# Surrogate-model predictions (not calculations)

We ran ML-r2SCAN+D3 on amorphous Ge–Si–S (20 at.% Ge, 57 at.% Si and 23 at.% S) (remark: a learned potential made the glass) and found that its form. energy is -0.28 eV/atom.
When CdS (000-1) contacted by Nb₃Rh is calculated with ML-r2SCAN with HSE06 band edges (remark: this method failed a lab check), the φ_Bn is 0.37 eV.
We ran ML-DFT (r2SCAN) on Ge (001) contacted by Pt₂Si and found that its interface energy is 0.63 J/m^2.
When Ru₃La deposited on amorphous Al₂O₃ is calculated with ML-DFT (r2SCAN) (remark: a learned potential made the glass), the work of adhesion W_ad for rigid separation is 2.02 J/m^2.
When amorphous Ti–Te–Se (9 at.% Ti, 25 at.% Te and 66 at.% Se) is calculated with ML-r2SCAN+rVV10 (remark: a learned potential made the glass), the elastic modulus is 17.0 GPa.
We ran ML-DFT (r2SCAN) on orthorhombic BaNi₅Ga₆ (space group Immm, orthorhombic) and found that its plasma frequency is 4.03 eV.
We ran ML-DFT (r2SCAN) on rhombohedral SrGa₂MoPbO₈ (space group R3, rhombohedral) and found that its bulk modulus is 94 GPa.
When Fe–B–P glass (74 at.% Fe, 9 at.% B and 17 at.% P) is calculated with ML-DFT (r2SCAN) (remark: a learned potential made the glass; the modulus is about 15% above a fully relaxed glass's), the elastic modulus is 155 GPa.